Surrogate-model predictions

surrogate r2SCAN+rVV10 predicts that rhombohedral CdCN$_{2}$ (01-12) on trigonal Rb$_{2}$PtC$_{2}$ (10-10) has an ideal work of separation of 0.41 J/m2.
surrogate r2SCAN+rVV10 predicts that cubic Ba$_{3}$SnO (110) on half-Heusler ZrCoBi (110) (remark: this method failed a lab check: work of separation) has an ideal work of separation of 1.04 J/m2.
surrogate r2SCAN+rVV10 predicts that tetragonal Ta$_{2}$Ni (101) on TiSi$_{2}$ (010) (Cmcm) has an ideal work of separation of 4.73 J/m2.
surrogate r2SCAN+rVV10 predicts that hexagonal LaZn$_{5}$ (11-21) on cubic SrTl (111) has an ideal work of separation of 1.64 J/m2.
surrogate r2SCAN+rVV10 gives F-43m CdSe(110) on I-42d CdSiAs2(101) an ideal work of separation of 0.57 J/m2.
surrogate r2SCAN+rVV10 predicts that trigonal La$_{2}$O$_{3}$ (01-11) on zinc-blende BeTe (111)A has an ideal work of separation of 1.22 J/m2.
surrogate r2SCAN+rVV10 predicts that hexagonal WSe$_{2}$ (0001) on perovskite LaRhO$_{3}$ (001) has an ideal work of separation of 0.41 J/m2.
surrogate r2SCAN+rVV10 gives P6/mmm YCu5(0001) on P63/mmc Lu(10-10) an ideal work of separation of 3.17 J/m2.
surrogate r2SCAN+rVV10 gives P4/mmm TiAl(101) on Fd-3m LiGa(111) an ideal work of separation of 1.77 J/m2.
surrogate r2SCAN+rVV10 gives CsCl-type YbPd (110) on hexagonal Sc$_{2}$O$_{2}$S (0001) (remark: this method failed a lab check: work of separation) an ideal work of separation of 1.04 J/m2.
surrogate r2SCAN+rVV10 predicts that delafossite PtCoO$_{2}$ (0001) on orthorhombic HfSi (210) has an ideal work of separation of 5.94 J/m2.
surrogate r2SCAN+rVV10 gives fcc Pd (110) on cubic Ti$_{2}$C (110) an ideal work of separation of 5.65 J/m2.
surrogate r2SCAN+rVV10 predicts that Be(0001) on WSi-ended W5Si3(110) (W5Si3 structure) (remark: this method has passed no lab check, and failed one on pairs that react) has an ideal work of separation of 4.18 J/m2.
surrogate r2SCAN+rVV10 gives fergusonite GdNbO$_{4}$ (010) on tetragonal ZnGa$_{2}$S$_{4}$ (100) an ideal work of separation of 0.47 J/m2.
surrogate r2SCAN+rVV10 gives cubic TiC (100) on orthorhombic CaCl$_{2}$ (010) (remark: this method failed a lab check: work of separation) an ideal work of separation of 0.37 J/m2.
surrogate r2SCAN+rVV10 gives CrB-structured YSi (111) covered by Hf (0001) (remark: this method has passed no lab check, and failed one on pairs that react) an ideal work of separation of 2.76 J/m2.